Estimated by a model fitted to DFT

We ran ML-estimated HSE06 hybrid DFT on a nitrogen atom occupying an arsenic lattice site neighboring a titanium atom occupying an aluminum lattice site (N_As–Ti_Al) in cubic aluminum arsenide and found that its complex binding energy for (N_As-Ti_Al) (q = +1) from N_As (q = 0) + Ti_Al (q = +1) (positive means attraction) is 0.12 eV.